Estimates, from a fitted model

Columns: ML-estimated elastic modulus [GPa]; ML-estimated melting point T_m [K]; ML-estimated Debye temperature [kelvin]
Mo0.89Re0.11 is 340 2747 440
SrLi4Te4N2O16 is 77 953 360
Zn5F is 100 810 310
CuRuFe is 210 1406 380
Er0.667Yb0.1667Ho0.5003Lu0.667Si2O7 is 190 2185 480
PFe3Ga is 240 1371 460
Ti0.98Ta0.02C is 460 3328 910
AlH6CN (Pna21, #33) is 27 462 420